Estimates, from a fitted model

Correction: the ML-estimated point of fusion of ZnGdCl5 is 930 kelvin.
pretty sure the ML-estimated point of fusion of PdHg2I6 is 466 K